Machine-learning estimates for real and hypothetical materials (not calculations):

Calculations on Sr$_{2}$AgGdO$_{6}$ (P$\bar{1}$) (at 300 K) with ML-r2SCAN yield a median mean free path (MFP) of heat-conducting phonons of 19.2 nm.